Calculated results with some random noise added

Crystal; Symmetry; Case; Functional; Remark; Result
diamond cubic Si; Fd-3m; C on Si's site next to C on Si's site; approximate HSE06; -; binding energy (positive if they attract) (between neutral defects) -1.39 eV
m-HfO2; -; H_i–Ti_Hf center; approximate HSE06; -; binding energy (positive if they attract) (between neutral defects) 2.29 eV
β-Ga2O3; C2/m, monoclinic; Hf_Ga–C_O center; approximate HSE06; "C_O–Hf_Ga(+5) may not be converged; the host may rearrange around C_O–Hf_Ga(+3); the host may rearrange around C_O–Hf_Ga(+5)"; transition level above valence band (+5/+3) 1.88 eV
GaN; -; Li_Ga–Fe_Ga center; approximate HSE06; -; transition level above valence band (0/-1) 0.21 eV